# A fitted model's guesses for real and hypothetical materials

1. monoclinic CaNi$_{3}$Bi$_{2}$ (space group C2/m), (201) surface: ML-RPBE H adsorption energy (RPBE) -0.19 eV
2. cubic LaScMgGa (space group F$\bar{4}$3m), (100) surface: ML-r2SCAN work function φ 3.19 eV
3. Co3Ca (space group Pmmn), (111) surface: ML-r2SCAN ΔE$_{ads}$(CO) at the r²SCAN level -2.12 eV
4. monoclinic Sr$_{2}$AlTe$_{8}$O$_{28}$ (space group P2$_{1}$/c): ML-r2SCAN predicted bandgap 0.00 eV
5. monoclinic ScAl$_{7}$CuWO$_{16}$ (space group P2$_{1}$): ML-r2SCAN electronic contribution to the dielectric constant from r2SCAN 3.94
6. trigonal Ba$_{3}$Ga$_{3}$VSi$_{2}$O$_{14}$ (space group P321): ML-r2SCAN bulk modulus K 99 GPa
7. RuO$_{2}$ deposited on SiGe(100): ML-r²SCAN with HSE06 band edges (remark: this method failed a lab check) electron barrier height 0.70 eV
8. Al$_{0.54}$Si$_{0.36}$P$_{0.1}$O$_{1.78}$ glass: ML-r2SCAN (remark: a learned potential made the glass) static dielectric constant 5.65
9. TiB(001) [Pnma]/Na$_{2}$O(111) [Fm$\bar{3}$m] Schottky contact: ML-r²SCAN+rVV10 with HSE06 band edges (remark: this method failed a lab check) electron barrier height 0.33 eV
10. monoclinic Ni$_{26}$IrPt$_{4}$PdGe$_{30}$BSb (space group Pm): ML-r2SCAN bulk modulus K 153 GPa
11. Bi$_{17}$Se$_{41}$Si$_{42}$ glass: ML-r2SCAN (remark: a learned potential made the glass) static dielectric constant 11.8
12. Co₃Ni₅PrW (space group R3̄m): ML-r2SCAN shear modulus μ 74 GPa
13. HfNi2Si2 on O-terminated diamond(110): ML-r²SCAN with HSE06 band edges (remark: this method failed a lab check) electron barrier height 3.11 eV
14. SrMg3SiN4 (space group I41/a): ML-PBEsol shear modulus μ 75 GPa
15. amorphous Zr64Nb36 oxide: ML-r²SCAN+rVV10 (remark: a learned potential made the glass) Young modulus 116 GPa
16. trigonal Ga$_{2}$B$_{4}$O$_{9}$ (space group P$\bar{3}$c1): ML-r2SCAN isotopically pure average lattice thermal conductivity at 300 K (r2SCAN, BTE) 12.6 W/(m K)
17. orthorhombic ordered Ba$_{0.5}$Sr$_{0.5}$O (space group Pnma), (101) surface, from the bulk band edges: ML-r2SCAN valence band maximum below the vacuum level 3.01 eV
18. Ag(001) on Bi2O3(−101) (bismite structure): ML-r²SCAN+rVV10 with HSE06 band edges electron barrier height 1.43 eV
19. SrZrO$_{3}$/LaGa$_{0.25}$Sc$_{0.75}$O$_{3}$ on a (001) K$_{0.5}$Ag$_{0.5}$TaO$_{3}$ substrate: an ML model of a dielectric-dependent hybrid + spin-orbit coupling (remark: this method failed a lab check) conduction band discontinuity ΔE$_{c}$ (positive if higher in LaGa$_{0.25}$Sc$_{0.75}$O$_{3}$) 1.05 eV
20. Y$_{0.56}$Ge$_{0.25}$Si$_{0.19}$O$_{1.72}$ glass: ML-r²SCAN with HSE06's shift (remark: a learned potential made the glass; this method failed a lab check) predicted Tauc gap 5.41 eV
21. Sr6CaHf(BO3)6 (space group R-3), Be on B's site: ML-r²SCAN with HSE06 band edges (remark: further charges may be stable) acceptor ionization energy (1−/0) 1.50 eV
22. monoclinic Pr$_{2}$Sb$_{4}$IrRhO$_{12}$ (space group P2$_{1}$/m): ML-r2SCAN enthalpy of formation -1.86 eV atom⁻¹
23. Hf$_{0.54}$Si$_{0.28}$Al$_{0.18}$O$_{1.91}$ glass: ML-r²SCAN+rVV10 (remark: a learned potential made the glass) mass density ρ$_{m}$ 6.41 g/cm3
24. Na4AcPu2Sb3S11 (space group R3): ML-r²SCAN+rVV10 effective mass (holes) 15.0 mₑ